Surrogate-model predictions for known or invented materials (not first-principles results):

ML-r2SCAN gives ZnGeSiO₅ (Pcca, orthorhombic) a hole effective mass along the c axis of 4.3 m₀.